Surrogate-model predictions

- Fd3̄m HfMo₂ (111) on an I4/mmm WSi₂ (110) substrate: ML-predicted r2SCAN+rVV10 work of separation 4.9 J/m²
- Pm3̄m ThTe (110) on a P6₃/mcm Zr₅Si₃ (101̄0) substrate: ML-predicted r2SCAN+rVV10 work of separation 2.6 J/m²
- P4/mmm FePt (001) on a P6̄m2 TaN (112̄0) substrate: ML-predicted r2SCAN+rVV10 work of separation 4 J/m²
- I4/mmm Ca4Bi2O(001) on P3121 GaAsO4(01-12): ML-predicted r2SCAN+rVV10 work of separation 1.2 J/m²
- La(111) on HfSi(111) (FeB structure): ML-predicted r2SCAN+rVV10 (remark: this method has passed no lab check, and failed one on pairs that react) work of separation 2.5 J/m²
- Pm3̄m YZn (111) on a P3̄m1 HfTe₂ (0001) substrate: ML-predicted r2SCAN+rVV10 work of separation 1.3 J/m²
- Cmcm YGe (010) on a Pnma SrZrO₃ (010) substrate: ML-predicted r2SCAN+rVV10 (remark: this method failed a lab check: work of separation) work of separation 2.4 J/m²
- Pb (111) on a HfN (001) substrate: ML-predicted r2SCAN+rVV10 (remark: this method has passed no lab check, and failed one on pairs that react) work of separation 1.5 J/m²
- P6̄m2 NbN (101̄0) on a R3̄m RbTbS₂ (101̄4) substrate: ML-predicted r2SCAN+rVV10 (remark: this method failed a lab check: work of separation) work of separation 0.7 J/m²
- Fm3̄m Ni (111) on a F4̄3m BN (110) substrate: ML-predicted r2SCAN+rVV10 (remark: this method failed a lab check: work of separation) work of separation 2 J/m²
- Pd(111) on B2O3(01−11) (trigonal boria structure): ML-predicted r2SCAN+rVV10 (remark: this method failed a lab check: a work of adhesion's change between two substrates) work of separation 0.5 J/m²
- P6₃/mmc Mo₂GaC (0001) on a P3̄m1 MgAl₂C₂ (0001) substrate: ML-predicted r2SCAN+rVV10 (remark: this method failed a lab check: work of separation) work of separation 2.9 J/m²